According to ML-DFT-r2SCAN, V5Si3 on AlAs(110) has an interface energy of 1.77 J/m². At the ML-DFT-r2SCAN level, ScSi on AlGaAs2(001) shows an interface energy of -0.17 J/m².